Crystal; Space group; Functional; Heat of formation [eV/atom]
Ge2Au6P5; P6/mmm; ML-r2SCAN; 0.0
Co17 P8; Fm-3m; ML-r2SCAN; -0.4
CuRhSe4; P21/c; ML-r2SCAN; -0.3
Li4 O12 V7; P2_1; ML-r2SCAN+U; -2.4